Rough figures, taken from calculations and perturbed at random

## α-Al2O3, complex of Si on the Al site and a H atom at an interstitial site
approximate HSE06 results
thermodynamic charge transition level (0/-1) from the valence band: 5.64 eV